Surrogate-model predictions

We ran surrogate r2SCAN+rVV10 on a film of cubic TaC(100) on tetragonal CuAu(101) and found that its work of interfacial separation is 2.1 J m⁻². When a film of tetragonal BaNb4O6(001) on orthorhombic Pb2OClF(010) is calculated with surrogate r2SCAN+rVV10 (remark: this method failed a lab check: work of separation), the work of interfacial separation is 0.6 J m⁻². We ran surrogate r2SCAN+rVV10 on a film of orthorhombic VB(010) on orthorhombic Ir3Si4(100) and found that its work of interfacial separation is 4.7 J m⁻². We ran surrogate r2SCAN+rVV10 on Pm-3m RuAl(111) on R3m Sb2TeSe2(0001) (remark: this method failed a lab check: work of separation) and found that its work of interfacial separation is 2.5 J m⁻². We ran surrogate r2SCAN+rVV10 on a film of rutile RuO2(100) on chalcopyrite-type CuPN2(101) (remark: this method failed a lab check: work of separation) and found that its work of interfacial separation is 2.5 J m⁻². We ran surrogate r2SCAN+rVV10 on a film of tetragonal CoSn2(101) on hexagonal GaS(0001) (remark: this method failed a lab check: work of separation) and found that its work of interfacial separation is 0.2 J m⁻². When C2/m MnPS3(001) on I-42d MgGeP2(100) is calculated with surrogate r2SCAN+rVV10, the work of interfacial separation is 0.2 J m⁻². When I4/mcm Nb5Si3(100) on Fm-3m MgS(100) is calculated with surrogate r2SCAN+rVV10 (remark: this method failed a lab check: work of separation), the work of interfacial separation is 1.6 J m⁻². We ran surrogate r2SCAN+rVV10 on a film of body-centered tetragonal In(101) on rhombohedral MgTiO3(0001) (remark: this method failed a lab check: work of separation) and found that its work of interfacial separation is 0.6 J m⁻². When P63/mmc Mg(0001) on C2/m GaTe(20-1) is calculated with surrogate r2SCAN+rVV10 (remark: this method failed a lab check: work of separation), the work of interfacial separation is 0.3 J m⁻². When a film of bcc V(100) on hexagonal Mg(0001) is calculated with surrogate r2SCAN+rVV10, the work of interfacial separation is 2.3 J m⁻². We ran surrogate r2SCAN+rVV10 on a film of cubic Pd3Sn(100) on rhombohedral Ni3Se2(01-12) and found that its work of interfacial separation is 1.9 J m⁻². We ran surrogate r2SCAN+rVV10 on a film of monoclinic BiO2(100) on rhombohedral Bi2Te2Se(0001) and found that its work of interfacial separation is 0.2 J m⁻². We ran surrogate r2SCAN+rVV10 on a film of tetragonal BiOI(001) on tetragonal CuInSe2(110) and found that its work of interfacial separation is 0.2 J m⁻². We ran surrogate r2SCAN+rVV10 on Cmcm ZrSi(010) on Immm Ti3B4(001) and found that its work of interfacial separation is 3 J m⁻². We ran surrogate r2SCAN+rVV10 on a film of δ-Ni2Si(101) on fcc Ag(110) and found that its work of interfacial separation is 2.5 J m⁻².